These calculated values have been blurred a little, so none is exact.

Modelling an In vacancy adjacent to a W-for-In substitution in GaInO₄Zn (P2/m, no. 10, ordered alloy) with approximate HSE06, one finds that the charge-state transition level (−1/0) under the CBM is about 0.62 eV.
When an O vacancy adjacent to a Lu-for-Hf substitution in monoclinic HfO₂ (P2₁/c, no. 14) is treated with approximate r²SCAN, the pair binding energy (energy cost of separating the pair) for Lu_Hf′ + V_O• ⇌ (Lu_Hf-V_O)× is 0.5 eV.
In approximate r²SCAN, the charge-state transition level (−1/+1) referenced to the VBM associated with an Y-for-Al substitution adjacent to a Ge-for-Al substitution in 2H-AlN (remark: the host may rearrange around Ge_Al–Y_Al(-1)) is 3.9 eV.
Here the ideal work of separation for Sc₅Ge₃(10-11) (P6₃/mcm)/MoTe₂(001) (P2₁/m) is given by approximate r2SCAN+rVV10 as 0.7 J/m^2.
Approximate r2SCAN with HSE06 band edges puts the electron barrier height for the AlGaAs₂(001)/Rh₂Sn interface (remark: this method failed its lab check) at 1.18 eV.
The approximate r²SCAN E_mig along [0 0 1] for Cu diffusing interstitially in zircon-type O₄SiZr (charge state +1) is 0.2 eV.
For the 2D heterostructure MoTeS/GaS (remark: this method failed a lab check: barrier for holes), the VBO (GaS − MoTeS) at the approximate r2SCAN+rVV10 with HSE06 band edges level of theory is -0.39 eV.
For reference, the approximate HSE06 + SOC VBO (Al₀.₂₅Ga₀.₇₅As₀.₃₇₅Sb₀.₆₂₅ − In₀.₃₇₅Ga₀.₆₂₅As) for the Al₀.₂₅Ga₀.₇₅As₀.₃₇₅Sb₀.₆₂₅/InGaAs (37.5% In) heterojunction grown on InP(001) is 0.36 eV.
The value we adopt for the approximate r2SCAN+rVV10 with HSE06 band edges electron barrier height of a Ga(001) (Cmce) contact on CaZnF₄(001) (I4₁/a) (remark: this method failed a lab check: a barrier's change between two metals on one substrate) is 1.11 eV.
The approximate HSE06 + SOC number for the CBO (Si₀.₄₆₈₇₅Ge₀.₅₃₁₂₅ − Si₀.₅₉₃₇₅Ge₀.₄₀₆₂₅) of Si0.59375Ge0.40625/Si0.46875Ge0.53125 on Si0.78125Ge0.21875(001) is 0.3 eV.
When MoS₂(0001) (P6₃/mmc)/KNdS₂(0001) (R-3m) is treated with approximate r2SCAN+rVV10, the ideal work of separation is 0.01 J/m^2.
Within the approximate HSE06 approximation, the 3D migration barrier for S diffusing interstitially in tetragonal O₃SrTi (charge state +2) takes the value about 0.52 eV.
The approximate HSE06 number for the pair binding energy (energy cost of separating the pair) for neutral defects of an Y-for-Hf substitution adjacent to a Ga-for-Hf substitution in HfO₄Zr (Pc, no. 7, ordered alloy) (remark: the host may rearrange around Ga_Hf–Y_Hf(0)) is about 0.47 eV.
The approximate r²SCAN number for the unrelaxed work of adhesion of the interface between ReTi and a-HfO₂ (remark: a learned potential made the glass) is about 3.7 J/m^2.
The approximate r²SCAN pair binding energy (energy cost of separating the pair) for Al_Ge× + P_Ge• ⇌ (Al_Ge-P_Ge)• for a P-for-Ge substitution adjacent to an Al-for-Ge substitution in α-quartz GeO₂ is about 0.3 eV.
For the segregation energy relative to bulk germanium of N substituting for Ge or Si at the interface of Ge grown on Si₀.₂₅Ge₀.₇₅(001) (0.79×10¹⁴ cm⁻²) (remark: another sort of site lies lower; the alloy is an ordered stand-in), approximate r²SCAN yields -0.09 eV.
Approximate r2SCAN (VASP, relaxed, spin orbit: False) electron Schottky barrier shift ΔφBn for an amorphous Ti₀.₅₀Si₀.₅₀ contact on Si (sample 25) with In at void site 1 of the film, next to 1 Ti and 8 Si atoms: about 0.25 eV.
